amorphous Hf0.9P0.1O1.367N0.456 by ML-r²SCAN+rVV10 (remark: a learned potential made the glass) → Young's modulus 150 GPa
Zr64Si18K18 glass by ML-r2SCAN (remark: a learned potential made the glass; the modulus is about 15% above a fully relaxed glass's) → Young's modulus 50.7 GPa